Crystal & Symmetry & Method & Shear modulus [GPa] \\
\hline
La(SeO$_{4}$)F & C2/m, No. 12 & ML-r²SCAN & 16.6 \\